# Machine-learning estimates for known or invented materials (not calculations)

[ML-r2SCAN] Ir9CuAu2 (space group P4/mmm): plasma frequency = 5.29 eV
[ML-r2SCAN] Pt3IrBa2As4 (space group P-4m2, no. 115): plasma frequency = 3.70 eV
[ML-r2SCAN] La3Er2Si4Rh2Au (space group P-4m2, no. 115): plasma frequency = 2.63 eV
[ML-r2SCAN] AgPd3Ta8 (space group P4/mmm, no. 123): plasma frequency = 4.37 eV
[ML-r²SCAN+rVV10] HfZn2Se3 (space group Cmcm, no. 63): plasma frequency = 2.13 eV
[ML-r²SCAN, from the Fermi surface] Mo2B (dimolybdenum boride) (space group I4/mcm, no. 140): mean intraband plasma frequency = 5.86 eV
[ML-r2SCAN] MoNbB2 (space group Pmc21, no. 26): plasma frequency = 5.48 eV
[ML-r2SCAN] Ca2AgSi3 (space group Fmmm): plasma frequency = 1.85 eV
[ML-r2SCAN] GaAg2Y (space group F-43m, no. 216): plasma frequency = 4.74 eV
[ML-r2SCAN] Sc2Fe2Si2C (space group C2/m): plasma frequency = 2.10 eV
[ML-r2SCAN] Ba2Mg6In8NiPd2 (space group Cm): plasma frequency = 3.86 eV
[ML-r2SCAN] In4Mg6Ba (space group F-43m, no. 216): plasma frequency = 3.51 eV
[ML-r2SCAN] Pd4Cu3Sb2 (space group C2/m): plasma frequency = 5.62 eV
[ML-r2SCAN] Y3As2Ag (space group P-3m1): plasma frequency = 2.78 eV
[ML-r2SCAN] Zr4As3 (space group I-43d, no. 220): plasma frequency = 2.88 eV
[ML-r2SCAN] Ir5MgSc2B2 (space group P4/mbm, no. 127): plasma frequency = 3.61 eV